Approximate values from a learned model for materials that may not exist:

At the ML-HSE06 + SOC level, the AlP0.6875As0.3125–AlAs heterointerface, pseudomorphic on Ge(110) (remark: this method failed a lab check) shows a valence band offset (AlAs0.3125P0.6875 relative to AlAs) of -0.23 eV. At the ML-HSE06 + SOC level, the Al0.125In0.875As–InP0.875As0.125 heterointerface, pseudomorphic on In0.375Al0.625As(001) (remark: this method failed a lab check) shows a valence band offset (In0.875Al0.125As relative to InAs0.125P0.875) of 0.41 eV. According to ML-HSE06 + SOC, Al0.125Ga0.875As/GaAs0.1875P0.8125 on InP(001) (remark: this method failed a lab check) has a valence band offset (Al0.125Ga0.875As relative to GaAs0.1875P0.8125) of 0.09 eV. According to ML-HSE06 + SOC, the CdTe0.3125S0.6875–Al0.5625In0.4375As heterointerface, pseudomorphic on GaSb(001) (remark: this method failed a lab check) has a valence band offset (CdS0.6875Te0.3125 relative to In0.4375Al0.5625As) of -0.46 eV. At the ML-HSE06 + SOC level, the Ga0.1875Al0.8125P–Ga0.25Al0.75P heterointerface, pseudomorphic on AlP(001) (remark: this method failed a lab check) shows a valence band offset (Al0.8125Ga0.1875P relative to Al0.75Ga0.25P) of -0.04 eV. At the ML-HSE06 + SOC level, the InP–Al0.5625Ga0.4375As0.4375Sb0.5625 heterointerface, pseudomorphic on InP(001) (remark: this method failed a lab check) shows a valence band offset (InP relative to Al0.5625Ga0.4375As0.4375Sb0.5625) of -0.67 eV. At the ML-HSE06 + SOC level, the ZnSe0.8125S0.1875–AlAs heterointerface, pseudomorphic on GaAs(110) (remark: this method failed a lab check) shows a valence band offset (ZnS0.1875Se0.8125 relative to AlAs) of -0.60 eV. According to ML-HSE06 + SOC, the Al0.5625Ga0.4375As0.1875Sb0.8125–Ga0.25In0.75P heterointerface, pseudomorphic on GaAs0.125Sb0.875(001) (remark: this method failed a lab check) has a valence band offset (Al0.5625Ga0.4375As0.1875Sb0.8125 relative to In0.75Ga0.25P) of 0.47 eV.